Note: every value here is a machine-learned estimate of the named method's result; none was calculated or measured. Some random noise has been added.

Note that the surrogate r2SCAN best-site segregation energy (interface minus semiconductor interior) for As occupying one Si site placed at the AuCu-on-Si(001) interface (remark: an idealized interface) is -0.96 eV.
Based on surrogate r2SCAN+rVV10, the interfacial work of separation (both surfaces relaxed, impurity retained by the one that binds it more strongly) for an interface holding P at 3/4 monolayer coverage between Sr(111) and N-ended Ta2N(-12-11) (ε-Fe2N structure) (remark: this method has passed no lab check, and failed one on pairs that react) is estimated at 2.0 J/m².
If surrogate HSE06 is used for a complex of Fe substituting for Si and Ca on the Ge sublattice at nearest-neighbour separation in SiGe, ordered as zinc blende (the real alloy is random), the resulting binding energy (neutral pair relative to its separate neutral parts, positive if bound) is about 1.74 eV.
Checked the surrogate r2SCAN bulk-to-interface transfer energy (dopant energy at the best interface site minus that in the semiconductor) for a single Na interstitial in the interfacial region of Cr (bcc)/SiGe(001) (remark: an idealized interface) and got -1.7 eV.
With surrogate r2SCAN, the relaxed separation work for an interface holding 13.5 atoms/nm² of F between Al(111) and B-ended HfB2(0001) (aluminium diboride structure) (remark: not checked against measurements) is 1.7 J/m².
Property: pairwise binding energy; system: one Cu atom in place of a host Mo atom adjacent to the Ta adatom in monolayer MoSe2 (remark: all defects neutral); surrogate HSE06 value: 4.83 eV.
Note on one Nb atom in an interstitial position at the interface between VSi2 and Ge(110) (remark: an idealized interface): interfacial dopant segregation energy with surrogate r2SCAN is -3.4 eV.
The surrogate HSE06 binding energy (cost of moving the two defects far apart, all species neutral) for a defect pair in germanium with one Ta atom in an interstitial position next to Fe occupying one Ge site is about 3.0 eV.
If you need the binding energy for S at a site normally held by Si as a nearest neighbour of Mn on a host lattice site in silicon (remark: all defects neutral), surrogate HSE06 gives about 2.8 eV.
Checked the surrogate r2SCAN+rVV10 work of adhesion (energy per area to part the interface into relaxed surfaces, leaving the impurity where the energy is lower) for an overlayer of Cu(111) on RhSi(001) (FeSi structure) with N at a dose of 6.9e14 cm^-2 at the buried interface (remark: this method has passed no lab check, and failed one on pairs that react) and got 1.9 J/m².
The surrogate r2SCAN result for the best-site segregation energy of the C_i defect at the interface between Bi (arsenic type) and Ge(001) (remark: an idealized interface) is about -1.8 eV.
If surrogate r2SCAN is used for Be on the Si sublattice at the interface between Yb and Si(001) (remark: an idealized interface), the resulting segregation energy per atom (most stable interface position minus a position inside the semiconductor) is -1.43 eV.
Note on a layer of Mg(0001) on a substrate of B-ended MgB2(0001) (aluminium diboride structure) with 1.1e15 atoms/cm² of F sandwiched between them (remark: not checked against measurements): relaxed adhesion energy (work per area to split the interface, minimized over which surface keeps the impurity) with surrogate r2SCAN is about 3.8 J/m².
